Surrogate-model predictions

Within estimated r2SCAN+rVV10, NdAlO₃(011̄2)/BiGaO₃(001) is found to have a work of separation of 2.11 J/m².
CuS(0001)/Nb₅B₆(010) was studied in estimated r2SCAN+rVV10, where its work of separation equals 3.8 J/m².
Sc₂O₂S(0001)/OsAs₂(010) was studied in estimated r2SCAN+rVV10, where its work of separation equals 0.44 J/m².
Within estimated r2SCAN+rVV10, monoclinic MoO₂(101̄)/Nb(111) is found to have a work of separation of 3.4 J/m².
LaPd₃(111)/Cu₂MgSiS₄(110) was studied in estimated r2SCAN+rVV10 (remark: this method failed a lab check: work of separation), where its work of separation equals 1.26 J/m².
Cu₃TaSe₄(100)/Rb₂Se₃(010) was studied in estimated r2SCAN+rVV10, where its work of separation equals 0.75 J/m².
Im-3m Cr(111) on Fm-3m Rb2O(111) was studied in estimated r2SCAN+rVV10 (remark: this method failed a lab check: work of separation), where its work of separation equals 0.43 J/m².
CsAu(110)/BaMgF₄(010) was studied in estimated r2SCAN+rVV10, where its work of separation equals 0.6 J/m².
Within estimated r2SCAN+rVV10, K₃Bi(0001)/ZnRh₂O₄(111) is found to have a work of separation of 1.9 J/m².
TaMoN(001)/NaI(100) was studied in estimated r2SCAN+rVV10 (remark: this method failed a lab check: work of separation), where its work of separation equals 0.63 J/m².
Ir(111)/CaH₂(100) was studied in estimated r2SCAN+rVV10 (remark: this method failed a lab check: work of separation), where its work of separation equals 2.6 J/m².
Within estimated r2SCAN+rVV10, YCu₅(101̄0)/TaRu(101) is found to have a work of separation of 3.32 J/m².
Fd-3m La2Zr2O7(110) on F-43m GaN(110) was studied in estimated r2SCAN+rVV10, where its work of separation equals 0.99 J/m².
C2/m TiO(201) on Pnnm InS(010) was studied in estimated r2SCAN+rVV10 (remark: this method failed a lab check: work of separation), where its work of separation equals 2.4 J/m².
Within estimated r2SCAN+rVV10, NbRh₃(111)/CoAl(110) is found to have a work of separation of 4.57 J/m².
Within estimated r2SCAN+rVV10, TaTe₂(201̄)/CuAu(101) is found to have a work of separation of 1 J/m².